Output of a DFT surrogate for real and hypothetical materials (not calculations)

We ran ML-r2SCAN meta-GGA on W<sub>12</sub>Ru<sub>3</sub>V<sub>11</sub>Nb<sub>2</sub>Hf<sub>2</sub> [Immm, #71] and found that its density is 13.3 g/cm³.
When LuZrCr<sub>3</sub>SbAu<sub>2</sub> [I4/mmm, #139] is calculated with ML-r2SCAN meta-GGA, the states at Fermi level with spin-orbit coupling is 0.462 per eV per atom.
When BaRuIr2Au4 [R-3m] is calculated with ML-r2SCAN meta-GGA, the cohesive energy is 4.53 eV/atom.
When Sm2VSn [P31] is calculated with ML-r2SCAN meta-GGA, the cohesive energy with spin-orbit coupling is 4.32 eV/atom.
We ran ML-r2SCAN meta-GGA on TiAlScO<sub>5</sub> [Cc, #9] and found that its highest phonon frequency is 862 cm-1.
When Bi<sub>4</sub>Ho<sub>2</sub>BrClO<sub>8</sub> [P4/mmm, #123] is calculated with ML-r2SCAN meta-GGA, the zero point energy is 47.1 meV/atom.
When Hf<sub>3</sub>SnCa<sub>2</sub>F<sub>20</sub> [P1, #1] is calculated with ML-r2SCAN meta-GGA, the Young's modulus is 45.7 GPa.
We ran ML-r2SCAN meta-GGA on Al<sub>5</sub>Ti<sub>8</sub>Ca<sub>5</sub>O<sub>2</sub> [Amm2, #38] and found that its interband ε2 (3 eV) is 10.6.
When B<sub>4</sub>As<sub>3</sub>P [Pmm2, #25] is calculated with ML-r²SCAN+rVV10 and r²SCAN, the largest thickness coupling k2 is 0.31 %.
We ran ML-r2SCAN meta-GGA on CrAl2 [P63/mmc] and found that its transverse sound speed is 4.39 km/s.
When GaRh<sub>2</sub>Sc<sub>3</sub> [P4/mmm, #123] is calculated with ML-r2SCAN meta-GGA, the interband ε2 (0.75 eV) is 42.4.
We ran ML-r²SCAN+U on V<sub>3</sub>Al<sub>4</sub>PO<sub>16</sub> [P-1, #2] and found that its elastic constant (C12) is 102 GPa.